These calculated values have been blurred a little, so none is exact

With approximate HSE, we obtain for a complex of the nitrogen self-interstitial and oxygen substituting for nitrogen in AlN (remark: O_N–N_i(+3) is lower with its parts further apart; the host may rearrange around O_N–N_i(+3)) a complex binding energy (> 0 is attractive) for (O<sub>N</sub>–N<sub>i</sub>)<sup>•••</sup> formed from O<sub>N</sub><sup>•</sup> + N<sub>i</sub><sup>••</sup> of -1.5 eV.

Calculations on a complex of interstitial nitrogen and titanium substituting for hafnium in monoclinic HfO<sub>2</sub> (No. 14) with approximate HSE (remark: a lower state of Ti_Hf–N_i(-4) may be missing; Ti_Hf–N_i can rearrange into a lower defect; N_i(-3) can rearrange into a lower defect; the host may rearrange around N_i(-3); N_i can rearrange into a lower defect) yield a complex binding energy (> 0 is attractive) for (Ti<sub>Hf</sub>–N<sub>i</sub>)′′′′ formed from Ti<sub>Hf</sub>′ + N<sub>i</sub>′′′ of -0.06 eV.

Calculations on a complex of the nitrogen self-interstitial and germanium substituting for gallium in GaN with approximate HSE yield a complex binding energy (> 0 is attractive) for neutral pair from neutral constituents of 1.36 eV.

With approximate HSE, we obtain for As on Si's site next to Zr on Si's site in α-quartz SiO2 (P3221) a complex binding energy (> 0 is attractive) for neutral pair from neutral constituents of -0.3 eV.

Calculations on a complex of interstitial fluorine and aluminum substituting for zinc in ZnGaInO<sub>4</sub> (No. 10) (an ordered alloy) with approximate HSE (remark: F_i can rearrange into a lower defect) yield a complex binding energy (> 0 is attractive) for (Al<sub>Zn</sub>–F<sub>i</sub>)<sup>×</sup> formed from Al<sub>Zn</sub><sup>•</sup> + F<sub>i</sub>′ of 0.65 eV.

With approximate HSE, we obtain for N on O's site next to W on In's site in bixbyite In2O3 (Ia-3) a complex binding energy (> 0 is attractive) for neutral pair from neutral constituents of 2.9 eV.